## orthorhombic Ir₆Ni₅Fe [Immm]
ML-r2SCAN meta-GGA results
E_form: 0.01 eV per atom